Machine-learning estimates, not calculations

tetragonal Th2N2Te(101)/tetragonal AgInS2(110) by ML-estimated r²SCAN+rVV10 → work of separation 0.94 J/m²
SnSe(010) [Cmcm]/tetragonal SnO2(110) by ML-estimated r²SCAN+rVV10 → work of separation 0.73 J/m²
cubic HfN(100)/cubic GaAs(110) by ML-estimated r²SCAN+rVV10 (remark: this method failed a lab check: work of separation) → work of separation 1.53 J/m²
orthorhombic Ag3Sn(001)/tetragonal Cs2HgO2(110) by ML-estimated r²SCAN+rVV10 (remark: this method failed a lab check: work of separation) → work of separation 0.63 J/m²
cubic Nb3Sn(100)/cubic GeTe(100) by ML-estimated r²SCAN+rVV10 (remark: this method failed a lab check: work of separation) → work of separation 2.41 J/m²
Fm-3m ScAs(100) on R-3m Ba3Nb2O8(01-12) by ML-estimated r²SCAN+rVV10 (remark: this method failed a lab check: work of separation) → work of separation 1.03 J/m²
P21/m MoTe2(001) on P-31m InSiTe3(0001) by ML-estimated r²SCAN+rVV10 (remark: this method failed a lab check: work of separation) → work of separation 0.31 J/m²
Pnma IrSi(101) on Im-3m Na(100) by ML-estimated r²SCAN+rVV10 → work of separation 1.53 J/m²
cubic NiAl(110)/pyrochlore Bi2Ir2O7(100) by ML-estimated r²SCAN+rVV10 → work of separation 1.66 J/m²
D03 Fe3Al(100)/hexagonal NbN(10-10) by ML-estimated r²SCAN+rVV10 → work of separation 4.37 J/m²
cubic MgAu(100)/cubic K2PtCl6(100) by ML-estimated r²SCAN+rVV10 (remark: this method failed a lab check: work of separation) → work of separation 0.55 J/m²
orthorhombic Ni3B(010)/orthorhombic NbB(001) by ML-estimated r²SCAN+rVV10 → work of separation 5.64 J/m²
Fm-3m Ir(110) on Pcca BiGaO3(010) by ML-estimated r²SCAN+rVV10 (remark: this method failed a lab check: work of separation) → work of separation 0.96 J/m²
chalcopyrite CuAlTe2(110)/cubic Li2Se(110) by ML-estimated r²SCAN+rVV10 → work of separation 0.92 J/m²
P63/mmc Zr3Al3C5(0001) on I41/amd BaCu2O2(100) by ML-estimated r²SCAN+rVV10 (remark: this method failed a lab check: work of separation) → work of separation 2.41 J/m²
trigonal Ag2F(10-10)/TiSi2(010) [Fddd] by ML-estimated r²SCAN+rVV10 → work of separation 2.16 J/m²
cubic Ta3Al2C(110)/half-Heusler LiZnN(110) by ML-estimated r²SCAN+rVV10 (remark: this method failed a lab check: work of separation) → work of separation 2.92 J/m²
Fd-3m Pd13Te3(100) on P42/mnm NiF2(100) by ML-estimated r²SCAN+rVV10 (remark: this method failed a lab check: work of separation) → work of separation 0.75 J/m²
tetragonal NdOBr(001)/cubic ZnFe2O4(100) by ML-estimated r²SCAN+rVV10 → work of separation 1.07 J/m²
CsCl-type ThTe(111)/hexagonal Ti3Se4(10-10) by ML-estimated r²SCAN+rVV10 → work of separation 2.02 J/m²
C15 YNi2(111)/tetragonal Zr2Ni(110) by ML-estimated r²SCAN+rVV10 → work of separation 4.23 J/m²
delafossite PtCoO2(01-12)/monoclinic Ta2Te3(20-1) by ML-estimated r²SCAN+rVV10 → work of separation 0.83 J/m²
CrB-type NiB(010)/fcc Th(111) by ML-estimated r²SCAN+rVV10 → work of separation 3.49 J/m²
tetragonal Hf3Te2(001)/tetragonal Hf2Si(101) by ML-estimated r²SCAN+rVV10 → work of separation 1.17 J/m²
β-Ta2N(11-2-1)/hcp Os(0001) by ML-estimated r²SCAN+rVV10 → work of separation 5.14 J/m²
Fm-3m NaH(100) on P213 FeSi(110) by ML-estimated r²SCAN+rVV10 → work of separation 0.62 J/m²
Pm-3m CoGa(110) on C2/m As2Te3(001) by ML-estimated r²SCAN+rVV10 (remark: this method failed a lab check: work of separation) → work of separation 1.36 J/m²
C2/m AlWO4(20-1) on I-42d CuAlSe2(101) by ML-estimated r²SCAN+rVV10 → work of separation 1.13 J/m²
cubic Laves phase PrPt2(100)/FeB-type ZrGe(110) by ML-estimated r²SCAN+rVV10 → work of separation 3.02 J/m²
cubic SrSe(100)/cubic CdSe(110) by ML-estimated r²SCAN+rVV10 → work of separation 0.36 J/m²
tetragonal Nb4O5(100)/fluorite CaF2(110) by ML-estimated r²SCAN+rVV10 (remark: this method failed a lab check: work of separation) → work of separation 1.27 J/m²
P6222 TaGe2(0001) on Pm-3m SrMg(100) by ML-estimated r²SCAN+rVV10 → work of separation 1.99 J/m²